Machine-learning estimates, not calculations

With surrogate HSE06, we obtain for the As_P-V_P complex in zinc-blende InP (F-43m) an energy released by the reaction As_P(0) + v_P(+1) → As_P–v_P(+1) of 0.19 eV.

With surrogate HSE06, we obtain for substitutional Al on the Zr site as a nearest neighbour of a single Te atom replacing O in HfZrO4 (Pc) (an ordered alloy) a binding energy (attraction positive) for Al_Zr(-1) + Te_O(+6) → Al_Zr–Te_O(+5) of 3.46 eV.

Calculations on interstitial vanadium paired with interstitial H in Si-I with ML-predicted HSE06 yield an association energy (energy cost of separating the pair) for (H_i–vanadium_i)^{1+} formed from H_i^{0} + vanadium_i^{1+} of 1.86 eV.

With ML-estimated HSE06, we obtain for the Ta-on-Al substitution with the O vacancy as its nearest neighbour in theta-Al2O3 a pair binding energy (Ta_Al(+1) + v_O(0) → Ta_Al–v_O(+1)) of 1.05 eV.

With ML-estimated HSE06, we obtain for a complex of interstitial vanadium and interstitial Be in quartz-type GeO<sub>2</sub> a binding energy (positive if they attract) (Be_i(+2) + vanadium_i(+1) → Be_i–vanadium_i(+3)) of -0.97 eV.

Calculations on a complex of K at a site normally held by Be and one Mo atom in place of a host Be atom at nearest-neighbour separation in α-BeO with ML-predicted HSE06 yield an energy gain upon K_Be(-1) + Mo_Be(-1) → K_Be–Mo_Be(-2) of -0.08 eV.

With surrogate HSE06, we obtain for a nearest-neighbor pair of a Ni atom at an interstitial site and an extra, interstitial Li atom in wurtzite GaN (P63mc) a binding energy with pair and constituents neutral of 0.22 eV.

Calculations on In on Zn's site next to Re on Zn's site in sphalerite ZnTe with ML-predicted HSE06 yield a Fermi-level-dependent binding energy at the conduction band's bottom of 0.4 eV.